Machine-learning estimates, not calculations

We ran estimated HSE06 on O on C's site next to Sc on Si's site in 4H-SiC and found that its binding energy (positive if they attract) (O_C(+2) + Sc_Si(-1) → O_C–Sc_Si(+1)) is 2.41 eV.